Within ML-r2SCAN, a Pt₃Ca gate electrode on Al₂O₃ (remark: a learned potential made the glass) is found to have a work of separation W_sep without relaxation of 1.7 J/m^2.